Neural-network predictions for materials that may not exist (not first-principles results).

ML-r2SCAN+U run on (0001)-oriented GaCrO3 surface (space group R-3, no. 148) finished: surface energy = 1.33 J/m²
ML-HSE run on LaTaO4 (space group P2/c, no. 13) finished: high-frequency dielectric constant = 4.08
ML-r²SCAN run on (3-2-12)-oriented Mg8HfSi7F48 surface (space group R-3, no. 148) finished: IP = 9.63 eV
ML-HSE run on In2BeC2 (space group I4/mmm, no. 139) finished: estimated bandgap = 0.35 eV
ML-PBEsol + SOC run on Nb3SbS6 (space group R-3m, no. 166) finished: bulk resistivity at room temperature = 91 uOhm cm
ML-r2SCAN with HSE06 band edges run on TmTa3O9 (space group C2/m), Tm on Ta's site, in the growth that favours it most (remark: further charges may be stable) finished: midgap formation energy = 1.97 eV
ML-r2SCAN+rVV10 run on TiMn3Sn2O10 (space group P42/mcm, no. 132) finished: estimated bandgap = 0.32 eV
ML-r2SCAN, with HSE06's ε∞ run on Ca3VO6 (space group Cmc21) finished: static dielectric constant κ = 11.0
ML-r2SCAN with HSE06's shift run on a-PLuHfSiOx (P:Lu:Hf:Si = 44:26:24:6) (remark: a learned potential made the glass; this method failed a lab check) finished: estimated optical band gap E_g from the Tauc plot = 6.38 eV
ML-r2SCAN+U run on Ba2CaCoGa2F14 (space group P-1, no. 2) finished: modulus of rigidity (G) = 30.4 GPa
ML-r²SCAN run on Ba7SrAl16O32 (space group P1, no. 1) (remark: without LO-TO splitting) finished: ω_max(Γ) = 933 cm^-1
ML-GW (G0W0 from r2SCAN) run on FrPO2F2 (space group Pnma, no. 62) finished: estimated bandgap = 9.22 eV
ML-r²SCAN run on (011)-oriented La7In3 surface (space group Immm, no. 71) finished: surface energy = 0.83 J/m²
ML-r²SCAN run on amorphous SiO2/HfO2 with an oxide layer of 50% B and 50% Ti (remark: a learned potential made the glass; this method failed a lab check; the HfO2 is largely crystalline) finished: threshold voltage shift = -0.112 V
ML-r2SCAN+rVV10 with HSE06 band edges run on monolayer antimonene on AuAl2(111) (remark: this method failed a lab check) finished: Schottky barrier Φ_n = 0.73 eV
ML-r²SCAN run on MgSe5Ga (space group P4/mmm, no. 123) finished: intraband plasma frequency = 4.68 eV
ML-r²SCAN run on C9H14O5 (space group P21), at 300 K finished: κ_L (isotopically pure) = 1.20 W/mK
ML-r²SCAN run on Zr4MnPd3 (space group P4/mmm, no. 123) finished: bulk modulus K = 129 GPa
ML-r²SCAN run on NiRhPd6 (space group P4/mmm, no. 123) finished: intraband plasma frequency = 5.50 eV
an ML model of the study of adsorption in HSE06+D4 (starting from r2SCAN's structures) run on GdNiIn5 (space group P4/mmm), (102) surface finished: energy of adsorption of CH3 from the D4-corrected HSE06 hybrid functional = 0.57 eV
ML-r²SCAN run on PON (space group C2), (210) surface, from the bulk band edges finished: IP = 8.93 eV
ML-RPBE run on (111)-oriented Li4Nb2CuAg3S9 surface (space group P2/m, no. 10) finished: H adsorption energy (RPBE) = 0.24 eV
ML-r2SCAN+rVV10 run on PdTeI (space group P42/mmc, no. 131) finished: ΔE_f = -0.29 eV per atom
ML-HSE06 + SOC run on interface of Ga0.5625Al0.4375N with Zn0.625Mg0.375O, pseudomorphic on Mg0.3125Zn0.6875O(0001) (remark: this method failed a lab check) finished: conduction band step from Al0.4375Ga0.5625N to Mg0.375Zn0.625O = -0.32 eV